ML-r2SCAN+rVV10 predicts that InLaN2 (10-14) (R-3m) has an IP of 3.43 eV.